Estimates, from a fitted model

# ML-estimated zero-frequency dielectric constant; ML-estimated energy of formation [eV/atom]; ML-estimated shear modulus [GPa]; ML-estimated Debye temperature θ_D [K]
Pb0.98Ba0.02O 22.4 -1.17 16.2 160
TaSnYbO6 19.5 -3.00 83 447
KTa0.8Nb0.2O3 (space group P4mm) 473 -2.91 87 458
Zn3Bi2O6 19.1 -1.47 32.2 282
TiMgLi2Se4 18.6 -1.35 17.9 250
RbNb0.99Ta0.01OBr4 9.8 -1.68 7.6 128
LiSr3IBr6 8.7 -2.27 10.9 171
Ti2LuNaO6 115 -3.31 96 549
Nb3Na7C3O17 10.1 -2.28 26.3 392
Si0.9C0.1 (space group Fd-3m) 12.2 0.01 75 664
chalcopyrite BeSiP2 10.1 -0.50 72 656
Zn5.49GaSn0.51O8 9.4 -1.87 49.9 433
MnGaO3 (space group Pnma) 16.1 -2.13 81 545
Zr2Ta2S0.4Pb4O12.6 212 -2.53 51 312
WMoBiLiO8 29.7 -1.97 35.0 303
Ba2TbP0.05Nb0.95Ce0.018O6.036 39.2 -3.40 76 423